Estimated by a model fitted to DFT

- P6/mmm YB2(10-11) on P-3m1 HfS2(0001): surrogate r2SCAN+rVV10 (remark: this method failed a lab check: work of separation) interface separation energy 1.2 J/m²
- Sr3P2O8 (0001) on LiBr (100): surrogate r2SCAN+rVV10 interface separation energy 0.3 J/m²
- Pm-3m LaPd3(111) on P21/m HfTe3(001): surrogate r2SCAN+rVV10 interface separation energy 1.4 J/m²
- P6222 NbSi2(0001) on Fm-3m Au(110): surrogate r2SCAN+rVV10 interface separation energy 2.8 J/m²
- Ra (110) on rhombohedral LaAlO3 (11-20): surrogate r2SCAN+rVV10 (remark: this method failed a lab check: work of separation) interface separation energy 0.9 J/m²
- Rh2P (110) on Bi2S3 (100): surrogate r2SCAN+rVV10 (remark: this method failed a lab check: work of separation) interface separation energy 1.1 J/m²
- Li (110) in contact with WO2 (100): surrogate r2SCAN+rVV10 (remark: this method has passed no lab check, and failed one on pairs that react) work of interfacial separation per unit area 1.9 J/m²
- F-43m CdSe(111)A on P63/mmc MnTe(0001): surrogate r2SCAN+rVV10 interface separation energy 1.1 J/m²
- Ag (001) in contact with corundum-type Ga2O3 (0001): surrogate r2SCAN+rVV10 (remark: this method failed a lab check: a work of adhesion's change between two substrates) work of interfacial separation per unit area 1.1 J/m²
- IrSi (010) on TaB2 (0001): surrogate r2SCAN+rVV10 interface separation energy 4.9 J/m²
- P6/mmm YCu5(10-10) on Cmcm Pd3Te2(010): surrogate r2SCAN+rVV10 interface separation energy 2.8 J/m²
- I4/m Ba2CaWO6(110) on F-43m GaSb(100): surrogate r2SCAN+rVV10 interface separation energy 1.4 J/m²